| compound | symmetry | system | functional | result |
|---|---|---|---|---|
| TiV2O7 | C2 | - | ML-DFT (r2SCAN) | shear modulus 44 GPa |
| (121)-oriented LaYO3 surface | Pnma | from the bulk band edges | ML-hybrid DFT (HSE06) | ionization energy 6.6 eV |